Rough figures, taken from calculations and perturbed at random

{"compound": "3C-SiC", "space_group": "F-43m", "system": "O on C's site next to P on Si's site", "method": "approximate DFT-HSE06", "pairing energy (neutral defects, positive means attraction) [eV]": 1.43}
{"compound": "monoclinic HfO2", "space_group": "P21/c", "system": "Ba on Hf's site next to Y on Hf's site", "method": "approximate DFT-HSE06", "pairing energy (Fermi level at the conduction band minimum, positive means attraction) [eV]": -0.06}
{"compound": "α-GaN", "system": "C on the N site adjacent to O on the N site", "method": "approximate DFT-HSE06", "pairing energy (Fermi level in the middle of the gap, positive means attraction) [eV]": 0.5}
{"compound": "HfZrO4", "space_group": "Pc, No. 7", "system": "Y on the Zr site adjacent to Y on the Zr site, alloy in an ordered configuration", "method": "approximate DFT-HSE06", "pairing energy (neutral defects, positive means attraction) [eV]": 1}
{"compound": "bixbyite In2O3", "system": "Sn on the In site adjacent to Zn on the In site", "method": "approximate DFT-HSE06", "pairing energy ((Sn_{In}-Zn_{In})⁺ formed from Sn_{In}⁺ + Zn_{In}⁰, positive means attraction) [eV]": 0.4}
{"compound": "zinc-blende AlAs", "space_group": "F-43m, No. 216", "system": "Al vacancy adjacent to the H interstitial", "method": "approximate DFT-HSE06", "remark": "v_Al–H_i can rearrange into a lower defect; v_Al(+1) can rearrange into a lower defect; v_Al can rearrange into a lower defect", "pairing energy (Fermi level at the valence band maximum, positive means attraction) [eV]": 1.23}
{"compound": "α-quartz SiO2", "system": "Mg on the Si site adjacent to the F interstitial", "method": "approximate DFT-HSE06", "remark": "Mg_Si–F_i(-3) may not be converged; Mg_Si–F_i can rearrange into a lower defect; F_i can rearrange into a lower defect", "pairing energy (Fermi level at the conduction band minimum, positive means attraction) [eV]": -1.24}
{"compound": "zinc-blende BAs", "system": "Si on the B site adjacent to the B vacancy", "method": "approximate DFT-HSE06", "pairing energy ((Si_{B}-V_{B})⁰ formed from Si_{B}⁺ + V_{B}⁻, positive means attraction) [eV]": 0.68}